Surrogate-model predictions for possibly hypothetical materials:

Formula  Symmetry  Functional  Remark  Estimated band gap [eV]
Mg₄IrAg intermetallic  C2/c  ML-r2SCAN  -  0.0
BeAl₂C₂ (beryllium aluminum carbide)  R3m  ML-r2SCAN  -  1.3
Hf₃Mg₃Pb₃Pt₄Sc₃  Pm  ML-r2SCAN  -  0.0
TaBe3Ge2Ir3  P21/m  ML-r2SCAN  -  0.0
Ni₅O₃₆Rh₃S₆Sr₄  Im-3m  ML-r2SCAN+U  -  0.0
Hf4GeN3  P63/mmc  ML-PBEsol  -  0.0
cobalt thiocyanate  C2/m  ML-r2SCAN  -  0.9
DyRhF₆ (dysprosium rhodium fluoride)  R-3  ML-r2SCAN  4f levels left out  2.5